Learned estimates of DFT results for known or invented materials

[ML-r2SCAN+rVV10] glassy La15.8Zr11.9Hf8.3O64 (remark: a learned potential made the glass): Young's modulus = 108 GPa
[ML-r2SCAN+U] NaVO3 [#15]: electronic permittivity = 3.06
[ML-r2SCAN] Rb2GeAs2(1 0 0) [#72]: surface energy = 0.19 J/m2
[ML-r2SCAN+rVV10] bilayer CrGaP2Te6 (remark: this method failed a lab check): work of separation = 0.285 J/m²
[ML-r2SCAN] HfRhIr2 [P4/mmm]: plasma frequency = 6.21 eV
[ML-r2SCAN+rVV10 with HSE06 band edges] ThCu2P2(0001) [P-3m1]/HfS2(0001) [P-3m1]: valence offset (film less substrate) = 1.45 eV
[ML-r2SCAN with HSE06 band edges] SrCu2Se2 [I4/mmm], I on Se's site (remark: further charges may be stable): transition level above valence band (+1/0) = 1.51 eV
[ML-r2SCAN+rVV10] glassy germanium-antimony-tellurium (18 at.% Ge, 5 at.% Sb and 77 at.% Te) (remark: a learned potential made the glass): density = 5.54 g/cm³
[ML-r2SCAN, quasi-harmonic to first order] NbCu5 [#191]: mean linear thermal expansion at 300 K by r2SCAN = 12.3 10⁻⁶/K
[ML-r2SCAN] FeAs [P63/mmc], (10-10) surface: work function = 4.99 eV
[ML-r2SCAN] ThAu12Zn3 [P4/mmm]: plasma frequency = 4.87 eV
[ML-r2SCAN+rVV10 with HSE06 band edges] MgO(100) [Fm-3m]/MgGeN2(010) [Pna2_1]: valence offset (film less substrate) = -1.12 eV
[ML-r2SCAN+rVV10] Li2SiO3(100) (lithium metasilicate type)–Cd(0001) interface (remark: this method failed a lab check): work of separation = 0.37 J/m²
[ML-r2SCAN+rVV10] ML BiOCl/Cu3Au(111): unrelaxed work of separation = 0.39 J/m²
[ML-r2SCAN+rVV10 with HSE06 band edges] WSeS [R3m], interstitial Se, in the growth that favours it most (remark: further charges may be stable): formation energy with Fermi level in mid gap = 3.95 eV
[ML-HSE06] Ca2VN3 [Cmce], N vacancy (remark: further charges may be stable): transition level above valence band (+1/0) = 2.23 eV
[ML-r2SCAN+rVV10] glassy B0.312C0.527N0.161:H (7 at.% H, mass density 3.094 g cm⁻³) (remark: a learned potential made the glass): formation energy = 0.19 eV/atom
[ML-r2SCAN with HSE06 band edges] GaAlO3 [#194], point defect Al_Ga, growth conditions most conducive to defect formation (remark: further charges may be stable): formation energy with Fermi level in mid gap = -0.04 eV
[ML-r2SCAN] Sr5Ca7Mg14Zn4Ga7 [P4/mmm]: bulk modulus = 35.5 GPa
[ML-HSE06] Tl2CoBr4 [#2]: estimated band gap = 3.30 eV
[ML-HSE06 + SOC] Ga0.3125In0.6875As/AlSb0.6875As0.3125 interface, pseudomorphic on InP(001) (remark: this method failed a lab check): electron barrier from the first layer into the second = 1.00 eV
[ML-HSE06 + SOC] InP/In0.125Ga0.875As0.1875Sb0.8125 interface, pseudomorphic on InP(001) (remark: this method failed a lab check): electron barrier from the first layer into the second = 0.31 eV
[ML-r2SCAN with HSE06 band edges] Zr3Cu4Si2 on diamond(001) (remark: this method failed a lab check): electron barrier = 3.91 eV
[ML-r2SCAN] Ba2AgScO4 [#123], pair of Ag_Ba and Ba_Ag antisite defects, charge: 0: energy to exchange two nearby atoms = 2.92 eV